Rough figures, taken from calculations and perturbed at random.

The approximate r²SCAN number for the GB segregation free energy of Au-doped Cu at 450 K is about -0.30 eV.
In the approximate r²SCAN description of Mo-doped Ni at 400 K, the GB segregation free energy is -0.41 eV.
Modelling Sc in Ni at 850 K with approximate r²SCAN, one finds that the GB segregation free energy is about -0.83 eV.
[approximate r²SCAN] The GB segregation free energy for Y-doped Pd at 750 K is about -0.64 eV.
The approximate r²SCAN number for the GB segregation free energy of Au-doped Ni at 400 K is -0.72 eV.
Method: approximate r²SCAN; property: GB segregation free energy; structure: P in Ta at 450 K; value: -2.0 eV.
This section concerns H in hcp Co at 550 K, whose GB segregation free energy in approximate r²SCAN is 0.35 eV.
We report the approximate r²SCAN GB segregation free energy for Au in W at 450 K as -1.9 eV.
Question: For Pt-doped W at 800 K, what is the GB segregation free energy in approximate r²SCAN? Answer: about -1.54 eV.
For Ru-doped Ti at 400 K, the approximate r²SCAN GB segregation free energy is -0.73 eV.
The approximate r²SCAN prediction for the GB segregation free energy of Pt in Ru at 900 K is -0.5 eV.
Turning to P-doped Ru at 600 K, the approximate r²SCAN GB segregation free energy amounts to -1.1 eV.
Approximate r²SCAN GB segregation free energy for vanadium-doped Cu at 450 K: -0.35 eV.
The approximate r²SCAN result for the GB segregation free energy of Ga-doped Ir at 400 K is about -0.60 eV.
